These calculated values have been blurred a little, so none is exact.

Entry for Si migration by the vacancy mechanism in Ni (Fm-3m, fcc, on Ni's site, paired with a vacancy of Ni): approximate r²SCAN diffusional activation energy = about 2.66 eV.
The diffusional activation energy that approximate r²SCAN assigns to migration of the In_Ru–Vac_Ru pair in ruthenium metal (P6₃/mmc, hcp) is about 5.0 eV.
Entry for migration of the Zn_Ni–Vac_Ni pair in nickel (Fm-3m, fcc): approximate r²SCAN diffusional activation energy = 2.85 eV.
For Cu migration by the vacancy mechanism in Ag (Fm-3m, fcc, on Ag's site, paired with a vacancy of Ag), we find the approximate r²SCAN diffusional activation energy to be 1.58 eV.
When migration of the Mg_Ti–Vac_Ti pair in titanium (P6₃/mmc, hcp) is treated with approximate r²SCAN, the diffusional activation energy is about 3.41 eV.
Estimated diffusional activation energy for migration of the Sn_W–Vac_W pair in tungsten (Im-3m, bcc) (approximate r²SCAN): 4.99 eV.
Approximate r²SCAN puts the diffusional activation energy for Re migration by the vacancy mechanism in Nb (Im-3m, bcc, on Nb's site, paired with a vacancy of Nb) at about 4.5 eV.
The approximate r²SCAN data give the diffusional activation energy for migration of the Zn_Mo–Vac_Mo pair in molybdenum (Im-3m, bcc) as about 4.72 eV.
For the diffusional activation energy of migration of the Mo_Ag–Vac_Ag pair in elemental silver (Fm-3m, fcc), approximate r²SCAN yields 1.8 eV.
Estimated diffusional activation energy for migration of the Re_Pt–Vac_Pt pair in platinum (Fm-3m, fcc) (approximate r²SCAN): 3.74 eV.
Checked the approximate r²SCAN diffusional activation energy for migration of the Zn_Mo–Vac_Mo pair in molybdenum (Im-3m, bcc) and got 4.54 eV.
With approximate r²SCAN, the diffusional activation energy for migration of the Si_Co–Vac_Co pair in cobalt (P6₃/mmc, hcp) is 2.04 eV.
Next is migration of the Ru_Rh–Vac_Rh pair in metallic rhodium (Fm-3m, fcc), where approximate r²SCAN puts the diffusional activation energy at 4.11 eV.
Result for Re migration by the vacancy mechanism in Rh (Fm-3m, fcc, on Rh's site, paired with a vacancy of Rh), approximate r²SCAN level, diffusional activation energy: about 4.30 eV.
Our approximate r²SCAN estimate of the diffusional activation energy for migration of the Co_Pt–Vac_Pt pair in platinum (Fm-3m, fcc) (remark: In r2SCAN the guest polarises the host, so that the supercell has 24 Bohr magnetons at the lowest form, and 20 at the saddle; The program warned of saddle_point at the lowest form or on the highest hop, so an electronic state may not be the lowest) is 1.82 eV.
For reference, the approximate r²SCAN diffusional activation energy for migration of the Cr_W–Vac_W pair in tungsten (Im-3m, bcc) (remark: The final single points moved r2SCAN's barrier by +0.25 eV, so it depends on the k-points, or on which electronic state a run finds) is about 5.70 eV.
With approximate r²SCAN, the diffusional activation energy for migration of the W_Al–Vac_Al pair in aluminum (Fm-3m, fcc) is about 3.42 eV.
Our approximate r²SCAN estimate of the diffusional activation energy for migration of the Mn_Ru–Vac_Ru pair in ruthenium metal (P6₃/mmc, hcp) is 5.14 eV.
